Rough figures, taken from calculations and perturbed at random

crystal	symmetry	system	theory	remark	result
HfZrO4	Pc	nearest-neighbour pair of the H_i defect and a single W atom replacing Hf, an ordered alloy	approximate HSE06	-	pair binding energy for a Fermi level at mid-gap -0.16 eV
bixbyite Sc2O3	-	nearest-neighbour pair of a single O vacancy and the Al_Sc substitutional defect	approximate HSE06	-	binding energy (attraction positive) for Al_Sc(0) + v_O(+2) → Al_Sc–v_O(+2) 0.55 eV
corundum (Al2O3)	-	one Ga atom in place of a host Al atom paired with a vacancy on the Al sublattice at nearest-neighbour distance	approximate HSE06	Ga_Al–v_Al can rearrange into a lower defect; v_Al can rearrange into a lower defect	binding energy of the -3 complex 0.24 eV
zinc-blende BAs	-	nearest-neighbour pair of substitutional C on the As site and Si at a site normally held by As	approximate HSE06	-	neutral binding energy -0.34 eV
m-ZrO2	-	Ti on the Zr sublattice immediately neighbouring the F interstitial	approximate HSE06	the host may rearrange around Ti_Zr–F_i(0); Ti_Zr–F_i can rearrange into a lower defect; the host may rearrange around F_i(0); F_i can rearrange into a lower defect	binding energy (positive if they attract) (Ti_Zr(0) + F_i(0) → Ti_Zr–F_i(0)) 0.37 eV
fluorite CaF2	-	La on Ca's site next to La on Ca's site	approximate HSE06	-	reaction energy gain for La_Ca(0) + La_Ca(0) → La_Ca–La_Ca(0) 1.11 eV
zinc-blende ZnS	-	Ag_Zn-V_Zn complex	approximate HSE06	Ag_Zn–v_Zn can rearrange into a lower defect	charge-conserving binding energy for Ag_Zn(-1) + v_Zn(-2) → Ag_Zn–v_Zn(-3) -0.65 eV
hexagonal La2O3	-	Hf on La's site next to Zr on La's site	approximate HSE06	-	binding energy when E_F lies at the conduction band's bottom 0.43 eV